Machine-learning estimates for possibly hypothetical materials

β-silicon nitride-type Si₃N₄(101̄0) with a CuZn(110) overlayer / ML-r²SCAN+rVV10 with HSE06 band edges / electron Schottky barrier: 3.57 eV
KMgF₃(110) with a TiN(001) overlayer / ML-r²SCAN+rVV10 with HSE06 band edges / electron Schottky barrier: 1.99 eV
Sn-terminated CaSnO₃(010) with a Tl(0001) overlayer / ML-r²SCAN+rVV10 with HSE06 band edges / electron Schottky barrier: 1.14 eV
AlF₃(101̄0) with a Ru(0001) overlayer / ML-r²SCAN+rVV10 with HSE06 band edges / electron Schottky barrier: 2.78 eV
CaF₂(111) with a Cr(110) overlayer / ML-r²SCAN+rVV10 with HSE06 band edges / electron Schottky barrier: 3.03 eV
Pt3Sn(111) on LaGaO3(010) (orthorhombic perovskite structure) / ML-r²SCAN+rVV10 with HSE06 band edges / electron Schottky barrier: 3.26 eV
Li₂SiO₃(100) with an Al(001) overlayer / ML-r²SCAN+rVV10 with HSE06 band edges / electron Schottky barrier: 2.75 eV
BaSO₄(100) with a Mg(0001) overlayer / ML-r²SCAN+rVV10 with HSE06 band edges / electron Schottky barrier: 2.24 eV